# Machine-learning estimates for possibly hypothetical materials

Formula & Space group & Method & ε′(633 nm) \\
\hline
Ca₄Cu₉Sb₃As₄ & No. 190 & ML-DFT-r2SCAN & 8.2 \\